Surrogate-model predictions

## rhombohedral MgCN2(01-12) on orthorhombic Ba2ZnAs2(110)
ML-estimated r2SCAN+rVV10 results
W_sep: 0.4 J/m²

## trigonal Te(10-10) on rhombohedral Sr2NI(10-14)
ML-estimated r2SCAN+rVV10 results
W_sep: 0.6 J/m²

## tetragonal WB(001) on tetragonal RbAlF4(001)
ML-estimated r2SCAN+rVV10 results
remark: this method failed a lab check: work of separation
W_sep: 0.2 J/m²

## R-3m PdCoO2(01-12) on Fd-3m LuIr2(111)
ML-estimated r2SCAN+rVV10 results
W_sep: 3.2 J/m²

## CrB-type TaB(001) on tetragonal CuAl2(110)
ML-estimated r2SCAN+rVV10 results
W_sep: 4.2 J/m²

## I41md NbP(101) on Pm-3m ZrRu(100)
ML-estimated r2SCAN+rVV10 results
W_sep: 4.4 J/m²

## Cd(0001)/Co-terminated FeSi-type CoSi(111)
ML-estimated r2SCAN+rVV10 results
remark: this method has passed no lab check, and failed one on pairs that react
W_sep: 1.7 J/m²

## Im-3m Ta(100) on P212121 Ag2GeO3(001)
ML-estimated r2SCAN+rVV10 results
remark: this method failed a lab check: work of separation
W_sep: 3.4 J/m²

## cubic Ca3BiN(100) on cubic MgAl2O4(110)
ML-estimated r2SCAN+rVV10 results
W_sep: 1.5 J/m²

## Fm-3m Ca(110) on Pm-3m TiRu(111)
ML-estimated r2SCAN+rVV10 results
W_sep: 2.7 J/m²

## CuZn(110) on ZrO2(001) (tetragonal zirconia structure)
ML-estimated r2SCAN+rVV10 results
remark: this method failed a lab check: a work of adhesion's change between two substrates
W_sep: 0.7 J/m²

## fcc Pt(110) on cubic RuSi(110)
ML-estimated r2SCAN+rVV10 results
remark: this method failed a lab check: work of separation
W_sep: 4.6 J/m²

## half-Heusler HoAuSn(110) on trigonal CdAs2O6(10-10)
ML-estimated r2SCAN+rVV10 results
W_sep: 3 J/m²

## trigonal Ti6O(0001) on monoclinic Y2Si2O7(010)
ML-estimated r2SCAN+rVV10 results
remark: this method failed a lab check: work of separation
W_sep: 1.8 J/m²

## P63/mmc Be(0001) on F-43m ScPtSb(110)
ML-estimated r2SCAN+rVV10 results
remark: this method failed a lab check: work of separation
W_sep: 2.1 J/m²

## tetragonal Ir3Si(101) on hexagonal ZnO(10-10)
ML-estimated r2SCAN+rVV10 results
remark: this method failed a lab check: work of separation
W_sep: 2 J/m²